crystal & symmetry & case & theory & result \\
\hline
(01-15)-oriented ordered BiFeTe$_{1.5}$Se$_{1.5}$ surface & R3m & - & an ML model of the study of adsorption in HSE06+D4 (starting from r²SCAN+rVV10's structures) & E$_{ads}$ of CO (HSE06+D4) -0.60 eV \\
(11-20)-oriented Al4 Cd1 P4 Se1 surface & R3m & - & ML-r2SCAN meta-GGA & meta-GGA (r2SCAN) adsorption energy for *F -0.84 eV \\
(0 1 0)-oriented Ag1 Se2 surface & Pnnm & - & ML-r2SCAN meta-GGA & energy of adsorption of CO (r²SCAN meta-GGA) -0.21 eV \\
NiS & Cmcm & (010) surface & an ML model of the study of adsorption in HSE06 (starting from r²SCAN's structures) & HSE06 adsorption energy of CO -0.67 eV \\
(1 0 2)-oriented Am4 Ba2 O10 Pd1 Pt1 surface & P4/mmm & - & an ML model of the study of adsorption in HSE06+D4 (starting from r²SCAN's structures) & H adsorption energy (HSE06+D4) -1.34 eV \\
(3 1 0)-oriented C3 Co2 surface & I-43d & - & an ML model of the study of adsorption in HSE06+D4 (starting from r²SCAN's structures) & O adsorption energy (HSE06+D4) 0.00 eV \\
CaNi2Ag2 & I4/mmm & (110) surface & ML-BEEF-vdW, on RPBE's structures & ΔE$_{ads}$ of H* (DFT, BEEF-vdW) -0.50 eV \\
(0001)-oriented Al10 Ca4 Co9 Ga6 Sr3 surface & P3m1 & - & ML-RPBE & ΔE_S (RPBE) -2.16 eV \\
NaHf3N4 & Cmmm & (132) surface & ML-RPBE & ΔE_H (RPBE) -0.11 eV \\
(1 1 0)-oriented Ag1 Ca1 surface & Pm-3m & - & an ML model of the study of adsorption in HSE06 (starting from r²SCAN's structures) & HSE06 adsorption energy of H -0.46 eV \\
(0 0 1)-oriented As1 Ir2 O5 surface & P-1 & - & ML-RPBE & ΔE_N (RPBE) 1.41 eV \\
(1 2 -1)-oriented Cr1 Ir1 Rh1 V1 surface & C2/c & - & ML-r2SCAN meta-GGA & energy of adsorption of H$_{2}$O (r²SCAN meta-GGA) -0.84 eV \\
(0 1 0)-oriented N1 Ti4 surface & Cmce & - & an ML model of the study of adsorption in HSE06 (starting from r²SCAN's structures) & HSE06 adsorption energy of N -2.80 eV \\
(1 0 1)-oriented Au2 Pt1 Zn7 surface & P2$_{1}$ & - & ML-RPBE & ΔE_N (RPBE) 1.25 eV \\
MgNi2Au9 & P4/mmm & (103) surface & ML-RPBE & ΔE_O (RPBE) 1.02 eV \\
(0 0 1)-oriented Fe6 Pt1 Rh5 surface & P2/m & - & ML-RPBE & ΔE_N (RPBE) -0.07 eV \\